Surrogate-model predictions

compound; functional; remark; work of separation [J/m^2]
rhombohedral NaYS2(10-14)/cubic C(100) stack; ML-r2SCAN+rVV10; -; 0.76
cubic PdCu3(111)/orthorhombic ScAlN2(100) [wurtzite (11-20)] stack; ML-r2SCAN+rVV10; this method failed a lab check: work of separation; 1.95